compound & space group & system & method & remark & result \\
\hline
CrGa2SbO8 & R-3 & - & ML-HSE & - & predicted band-gap energy 1.75 eV \\
ordered Mg0.5Cd0.5I2 & R-3m & temperature: 300 & ML-r2SCAN+rVV10 & - & r2SCAN-BTE orientationally averaged lattice thermal conductivity at 300 K in the isotopically pure limit 1.34 W/mK \\
CdH8C7Br4 & P-1 & (10-1) surface & ML-r2SCAN+rVV10 & - & IP 6.32 eV \\
CoY7Cl12 & R-3 & - & ML-r2SCAN+rVV10 & - & electron effective mass m* 5.6 m_e \\
GaAs(100)/NaYS2(0001) heterostructure & - & - & ML-r2SCAN+rVV10 with HSE06 band edges & - & ΔEv (GaAs relative to NaYS2) 2.33 eV \\
Pt4Fe5Ge (110) & P4/m & - & ML-RPBE & - & RPBE Ead(CO) -1.09 eV \\
amorphous Si0.77Ta0.23OxNy (N/(N+O) = 0.06) & - & - & ML-r²SCAN & a learned potential made the glass & predicted gap with tail states 3.21 eV \\
ZrSiS/ML ZrS3 junction & - & - & ML-r2SCAN+rVV10 & - & Wad (unrelaxed) 0.31 J m⁻² \\
InAgBaF6 & P312 & - & ML-r²SCAN & - & elastic shear modulus 11.6 GPa \\
TaYCa2N4 (111) & P2/m & - & ML-r²SCAN & - & IP 3.16 eV \\
TaCaBC & R-3m & - & ML-r²SCAN & - & electron-phonon resistivity at 300 K 33.6 micro-ohm cm \\
Pt3Si & Pm-3m & - & ML-r²SCAN & - & elastic shear modulus 70 GPa \\